Estimates, from a fitted model

# ML-estimated Young's modulus [GPa]; ML-estimated energy of formation [eV atom⁻¹]; ML-estimated bulk modulus [gigapascals]; ML-estimated Debye temperature [kelvins]
In2Sn2S5 is 48.5, -0.60, 38.0, 221
ZrMo4C4N is 429, -0.40, 312, 652
Cu2SY4 is 79, -0.75, 66, 250
La2RhAu4 is 75, -0.71, 97, 167
OSmIr is 180, -2.05, 175, 289
Zr4O is 151, -1.25, 128, 310
TiNb4ClN4 is 262, -1.32, 184, 463
Ti0.54Ta0.22V0.2328Nb0.0072C (space group Fm-3m) is 484, -0.82, 268, 756
Ti3Te2S4 is 54, -1.25, 36.6, 251
MgMn is 86, 0.01, 58, 360
Sn2P3 is 75, -0.13, 48.5, 276
TiNi0.99Co0.01 (space group Pm-3m) is 94, -0.33, 142, 308
AgGd2Sn2 is 93, -0.69, 66, 233
Sm2BaRh2O7 is 171, -2.57, 147, 383
Pd0.85Ni0.15 is 153, -0.02, 189, 294
Fe3.77Ge0.23N0.95 is 162, -0.07, 160, 358
CTa2Zn is 273, -0.47, 218, 381
Ta2Si is 322, -0.54, 221, 388
Ir0.15Ti0.336Zr0.504Cr2.01 is 199, -0.12, 188, 438
Ti0.4Nb0.6C is 510, -0.86, 279, 829
NaYSe1.6O0.4 is 72, -2.19, 48.9, 277
Zr6V4C7N3 (space group Fm-3m) is 397, -1.08, 236, 680
Ta1.2Ti6.8O0.02 is 119, -0.01, 111, 311
Fe2W3N is 348, -0.12, 336, 388
Al5Au4Pt is 131, -0.54, 138, 265
Au3Ge is 57, 0.01, 125, 146
V0.45Rh2Sn2.55 is 147, -0.45, 139, 270
Ta2SiMo3Se5 is 121, -0.70, 89, 262
RuAlNi2 is 204, -0.32, 200, 401
Ag2CuGa is 82, -0.04, 106, 232
Ti0.8Sc0.2 is 107, -0.04, 91, 372
Yb3V6Sn3PO28 is 118, -2.65, 98, 409